| Crystal | Symmetry | Case | Method | Remark | Result |
|---|---|---|---|---|---|
| a-SiO₂–Y₂O₃–SrO (76.1 mol% SiO₂, 13.6 mol% Y₂O₃, 10.2 mol% SrO) | - | - | ML-r2SCAN | a learned potential made the glass | formation energy -3.17 eV/atom |
| Ba₃La₂Hf₅Cu₆Au₄Se₂₀ | P-1 | - | ML-r2SCAN+rVV10 | - | hole mass 0.93 m_e |
| film of tetragonal K₂PtCl₄ (201) on hexagonal Ti₃Se₄ (11-20) | - | - | ML-r2SCAN+rVV10 | this method failed a lab check | work of separation 0.45 J/m² |
| titanium rhenium nitride Ti₂ReN | R3m | (0001)-oriented surface | ML-r2SCAN | - | adsorption energy of OH by r2SCAN -2.54 eV |
| lanthanum magnesium gold phosphide LaMgAuP₂ | P3m1 | - | ML-r2SCAN | - | formation energy -1.06 eV/atom |
| film of amorphous Dy₀.₆Al₀.₄O₁.₅ on Si | - | - | ML-r2SCAN with hybrid band edges | a learned potential made the glass; this method failed a lab check; 4f levels left out | electron barrier 1.75 eV |
| aluminum gallium nitride Al₂Ga₆N₇ | R-3m | - | ML-r2SCAN | - | bulk modulus 175 GPa |
| chromium iron boride Cr₂FeB₂ | P4/mbm | (001)-oriented surface | ML-r2SCAN | - | surface energy 3.48 J/m2 |
| ordered Sc₀.₄Ga₀.₆N | P6₃mc | - | ML-HSE06 | - | electronic permittivity 5.95 |
| Nb3Ag on amorphous SiO2 | - | - | ML-r2SCAN | a learned potential made the glass; this method failed a lab check | effective work function 3.87 eV |
| CaAg2RuF8 | P2 | - | ML-r2SCAN | - | mean electron effective mass 34 m_e |
| amorphous Hf76Al12Si12 oxynitride with 6% N | - | - | ML-r2SCAN+rVV10 | a learned potential made the glass | Young's modulus 144 GPa |
| AmPO5 | P212121 | - | ML-HSE06 | - | predicted band gap 2.58 eV |
| AgScSe2 | R3m | - | ML-r2SCAN | - | shear modulus 18.0 GPa |
| Hf₂SiS₆ | C2/m | substitutional nickel impurity at the silicon site | ML-HSE06 | further charges may be stable | transition level above valence band (0/-1) 0.61 eV |
| Zr₃Sr electrode on amorphous ZrO₂ | - | - | ML-r2SCAN | a learned potential made the glass; this method failed a lab check | effective work function 3.55 eV |
| tin phosphide Sn₃P₄ | P-43m | (100)-oriented surface | ML-r2SCAN | - | ionization energy 5.35 eV |
| Ba₃TeO₄Br₂ | Amm2 | - | ML-r2SCAN | - | mean lattice thermal conductivity with one isotope of each element at 300 K by the Boltzmann equation in r2SCAN 1.15 W/(m K) |
| cesium silver selenide Cs₄Ag₃Se | Cmcm | (021)-oriented surface | ML-r2SCAN | - | surface energy 0.15 J/m2 |
| gadolinium fluoride GdF₃ | P6₃/m | - | ML-r2SCAN | - | hole mass 9.1 m_e |
| YPtGa intermetallic | Cmcm | - | ML-r2SCAN | - | predicted band gap 0.00 eV |
| RuB₂/SiGe (001) metal-semiconductor junction | - | - | ML-r2SCAN | - | interface energy 1.27 J/m² |
| Ag | Fm-3m | dilute Al solute | ML-r2SCAN | - | heat of solution from its element -0.16 eV |
| Ba₂₁Te₄S₁₄ | C2/m | - | ML-r2SCAN+rVV10 | - | formation energy -2.17 eV/atom |
| orthorhombic LaRh (010)/tetragonal BiOF (001) | - | - | ML-r2SCAN+rVV10 with HSE06 band edges | this method failed a lab check | electron barrier 0.45 eV |
| Rb₂CO₃ (100) | C2/m | from the bulk band edges | ML-HSE06 | - | ionization energy 5.10 eV |
| a-SiO₂–Ta₂O₅ (69.3 mol% SiO₂, 30.7 mol% Ta₂O₅) | - | - | ML-r2SCAN+rVV10 | a learned potential made the glass | Young's modulus 73 GPa |
| GeH4FBeNa3O7P2 | P21/m | - | ML-r2SCAN+rVV10 | - | bulk modulus 37.3 GPa |
| a-In₁₆Si₃₂Te₄₂Se₁₀ (at.%) | - | - | ML-r2SCAN+rVV10 | a learned potential made the glass | formation energy -0.10 eV/atom |
| lanthanum beryllium aluminum oxide La₂BeAl₄O₁₀ | P2₁ | - | ML-HSE06 | - | predicted band gap 6.12 eV |
| IrSi/BAs (001) metal-semiconductor junction | - | - | ML-r2SCAN with HSE06 band edges | this method failed a lab check | electron barrier 1.43 eV |
| Au (001) bonded to LaAlO₃ (10−10) | - | - | ML-r2SCAN+rVV10 | this method failed a lab check | work of separation 0.82 J/m² |